Estimates for ideal, clean interfaces

{"formula": "Zr(0001) on TiAl-ended Ti3AlN(001) (antiperovskite structure)", "xc": "ML-predicted r²SCAN+rVV10", "remark": "this method has passed no lab check, and failed one on pairs that react", "work of separation (WoS) [J/m2]": 3.48}
{"formula": "tetragonal FeNi(001) on a tetragonal barium ditelluride (101) substrate", "xc": "ML-predicted r²SCAN+rVV10", "remark": "this method failed a lab check: work of separation", "work of interfacial separation [J/m2]": 1.75}
{"formula": "trigonal Ni2In3(01-11) on a hexagonal LaZn5(10-10) substrate", "xc": "ML-predicted r²SCAN+rVV10", "work of interfacial separation [J/m2]": 2.27}
{"formula": "orthorhombic cobalt monoboride (110) on a rhombohedral aluminum fluoride (11-20) substrate", "xc": "ML-predicted r²SCAN+rVV10", "remark": "this method failed a lab check: work of separation", "work of interfacial separation [J/m2]": 0.65}